Predictions of a model fitted to DFT:

According to ML-r²SCAN, a (110)-oriented V2O2BrCl surface in #25 has a surface energy of 0.42 J/m².
According to ML-r2SCAN with HSE06 band edges, a phosphorus dopant on a sulfur site in arsenopyrite iron arsenic sulfide (under the most favorable growth conditions for the defect) (remark: further charges may be stable) has a formation energy with Fermi level in mid gap of 0.41 eV.
At the ML-r²SCAN level, Hg3S2H2 in I213 (remark: without LO-TO splitting) shows a top optical phonon of 1769 cm⁻¹.
At the ML-r2SCAN+rVV10 level, CdOSbP in #9 (300 K) shows an isotopically pure lattice thermal conductivity of 2.41 W/(m K).